Machine-learning estimates, not calculations

Crystal; Space group; System; Functional; Remark; Result
alpha-quartz silicon(IV) oxide; -; substitutional aluminum impurity at the silicon site paired with vanadium in an interstitial position; ML-HSE06; shallow levels aren't counted; (0/-1) defect level above the top of the valence band 6.61 eV
silicon; -; Pd atom occupying a Si site paired with Pt substituting for Si; surrogate HSE06; shallow levels aren't counted; energy of the +1/0 transition below the conduction band bottom 0.87 eV
polar orthorhombic HfO2; Pca21; vacant Hf site directly beside one Sn atom in place of a host Hf atom; surrogate HSE06; -; binding energy (positive if they attract) (Sn_Hf(0) + v_Hf(-2) → Sn_Hf–v_Hf(-2)) 0.31 eV
4H-SiC; P63mc; C vacancy beside Bi replacing a C atom; estimated HSE06; shallow levels aren't counted; location of ε(+3/+2) above the valence band edge 0.99 eV
β-Ga2O3; -; nearest-neighbor pair of a Co interstitial and Zn at a Ga site; estimated HSE06; -; pair binding energy at total charge +2 0.62 eV
zinc-blende BN; -; Hf on B's site next to Mg on B's site; estimated HSE06; -; charge-neutral pair binding energy 5.3 eV
zinc-blende BAs; -; Hf on B's site next to N on As's site; ML-HSE06; shallow levels aren't counted; energy of the +1/0 transition above the valence band top 0.99 eV
wurtzite BeO; P63mc; F interstitial with Se substituting for O as its nearest neighbour; ML-predicted HSE06; -; binding energy (positive if they attract) (Se_O(+1) + F_i(0) → Se_O–F_i(+1)) 2.63 eV
bixbyite Y2O3; -; Na in place of one Y atom paired with a Zn_Y substitution; estimated HSE06; -; complex binding energy for total charge -2 0.43 eV
Sc2O3; Ia-3; Ag migration by the interstitial mechanism, bixbyite, charge +2; estimated r2SCAN; -; energy barrier for diffusion (excluding formation) 1.48 eV
wurtzite GaN; -; Li on Ga's site next to interstitial Ni; estimated HSE06; shallow levels aren't counted; transition level above valence band (-1/-2) 3.18 eV
β-Si3N4; -; nearest-neighbour configuration of C substituting for N and one Mg atom in place of a host Si atom; estimated HSE06; shallow levels aren't counted; -2/-3 charge-state transition energy above the VBM 3.81 eV
wurtzite AlN; -; one W atom in place of a host Al atom and one Li atom in place of a host Al atom side by side; estimated HSE06; -; binding energy associated with Li_Al(-1) + W_Al(+3) → Li_Al–W_Al(+2) 1.82 eV
LaAlO3; R-3c; Hf(i) [+4], rhombohedral; ML-estimated r2SCAN; -; rate-limiting migration barrier 3.28 eV
zinc-blende GaAs; F-43m; Ga monovacancy and substitutional Se on the As site side by side; surrogate HSE06; -; defect-pair binding energy for Se_As(+1) + v_Ga(-2) → Se_As–v_Ga(-1) 1.17 eV
anatase TiO2; -; Ni_Ti-H_i pair; surrogate HSE06; -; neutral binding energy 2.4 eV